ML-r²SCAN gives Ga5HfLi5Mn4Te15 in Cm, #8 a net moment of 0.000 μB/atom.